Properties predicted by machine learning for real and hypothetical materials (not calculations):

We ran ML-r2SCAN on Sc6AsS3 [P21/m] and found that its mean sound speed is 3.91 km/s.
We ran ML-r²SCAN+rVV10 shifted to the HSE06 gap on orthorhombic K2SrCaSb2 [Pmc21] and found that its birefringence at 589 nm is 0.121.
We ran ML-r²SCAN+rVV10 with HSE06 band edges on a film of Ba2NF(10-14) [R-3m] on BAs(110) [F-43m] and found that its conduction offset (film less substrate) is 0.40 eV.
We ran ML-r2SCAN on tetragonal Ca2Pt4Sn3Sb [P-4m2] and found that its states at the Fermi level is 0.412 per eV per atom.